Estimates from a network trained on simulations for real and hypothetical materials

We ran ML-hybrid DFT (HSE06) on CuIn₄Sb₄S (I4₁/a, no. 88) and found that its estimated energy gap is 0.00 eV.

We ran ML-hybrid DFT (HSE06) on Ca₂NiAg (C2/m, no. 12) and found that its estimated energy gap is 0.00 eV.